# Estimates from a network trained on simulations for materials that may not exist (not first-principles results)

LaSrPd2Ga2 in P-3m1, no. 164
functional: ML-r2SCAN
maximum Drude plasma frequency: 5.19 eV

Sc5PtPd2 in Pbam, no. 55
functional: ML-r2SCAN
maximum Drude plasma frequency: 2.77 eV

Sc4Bi2O in P2_1/m, no. 11
functional: ML-r2SCAN
maximum Drude plasma frequency: 2.02 eV

Sc2MgIr3 in P-3m1, no. 164
functional: ML-r2SCAN
maximum Drude plasma frequency: 6.08 eV

InPt3B2 in P6/mmm, no. 191
functional: ML-r2SCAN
maximum Drude plasma frequency: 6.41 eV

HoAu2Zn in P6_3/mmc, no. 194
functional: ML-r2SCAN
maximum Drude plasma frequency: 5.71 eV

CaAuPt2Si2 in P-3m1, no. 164
functional: ML-r2SCAN
maximum Drude plasma frequency: 7.19 eV

Y12Ni3Ge10Pt14 in R-3m, no. 166
functional: ML-r2SCAN
maximum Drude plasma frequency: 2.94 eV

Ca2MgPt4Ga3 in P-3m1, no. 164
functional: ML-r2SCAN
maximum Drude plasma frequency: 5.15 eV

AuFe3 in I4/mmm, no. 139
functional: ML-r2SCAN
maximum Drude plasma frequency: 6.53 eV

Ga3PdPt12 in P4/mmm
functional: ML-r2SCAN
maximum Drude plasma frequency: 4.64 eV

Hf2Zn2Al in Cmmm
functional: ML-r2SCAN
maximum Drude plasma frequency: 4.35 eV